Approximate values from a learned model

compound & method & remark & Young's modulus [GPa] \\
\hline
amorphous Cr74B19La7 & ML-DFT (r2SCAN) & a learned potential made the glass; the modulus is about 15% above a fully relaxed glass's & 113 \\
Ni$_{0.76}$Si$_{0.19}$Ta$_{0.05}$ metallic glass & ML-DFT (r2SCAN) & a learned potential made the glass; the modulus is about 15% above a fully relaxed glass's & 133 \\
amorphous Al49Si40Y11 oxynitride with 7% N & ML-r2SCAN+rVV10 & a learned potential made the glass & 113 \\
amorphous Mg48As7Ga30S15 & ML-r2SCAN+rVV10 & a learned potential made the glass & 60 \\
a-Ta$_{0.66}$Bi$_{0.22}$Zn$_{0.07}$Ti$_{0.05}$O$_{2.15}$ & ML-r2SCAN+rVV10 & a learned potential made the glass & 82 \\
a-Si$_{0.83}$B$_{0.14}$Ba$_{0.03}$O$_{1.9}$ & ML-r2SCAN+rVV10 & a learned potential made the glass & 56 \\
amorphous Si90Sb10 oxide & ML-r2SCAN+rVV10 & a learned potential made the glass & 65 \\
a-Ta$_{0.69}$Hf$_{0.31}$O$_{2.34}$ & ML-r2SCAN+rVV10 & a learned potential made the glass & 105 \\
a-Te$_{0.58}$Al$_{0.42}$ & ML-r2SCAN+rVV10 & a learned potential made the glass & 32 \\
a-Se$_{0.49}$Te$_{0.48}$Ge$_{0.03}$ & ML-r2SCAN+rVV10 & a learned potential made the glass & 16 \\
amorphous Al49Y24Si21Ge6 oxide & ML-r2SCAN+rVV10 & a learned potential made the glass & 111 \\
amorphous Ti69Nb18Zn13 oxide & ML-r2SCAN+rVV10 & a learned potential made the glass & 111 \\
a-Nb$_{0.82}$Sr$_{0.11}$Al$_{0.07}$O$_{2.26}$ & ML-r2SCAN+rVV10 & a learned potential made the glass & 66 \\
a-B$_{0.64}$N$_{0.36}$ (density 2.877 g/cm³) & ML-r2SCAN+rVV10 & a learned potential made the glass & 476 \\
amorphous silicon strontium oxynitride (Sr/(Si+Sr) = 0.16, N/(N+O) = 0.62) & ML-r2SCAN+rVV10 & a learned potential made the glass & 141 \\
amorphous Y79B18P3 oxide & ML-r2SCAN+rVV10 & a learned potential made the glass & 106 \\